{"compound": "Fr₂AgGaF₆", "space_group": "Pm3̄m, No. 221", "method": "ML-DFT-HSE06", "estimated band gap [eV]": 4.55}
{"compound": "CaGaF₅", "space_group": "Immm, No. 71", "method": "ML-DFT-HSE06", "estimated band gap [eV]": 8.36}